compound & symmetry & theory & remark & result \\
\hline
LiMn$_{2}$Hg & P1 & ML-r2SCAN meta-GGA & - & estimated band gap E$_{g}$ 0.0 eV \\
glassy Co$_{84}$P$_{16}$ & - & ML-r2SCAN meta-GGA & a learned potential made the glass & formation energy relative to the pure elements -0.1 eV/atom \\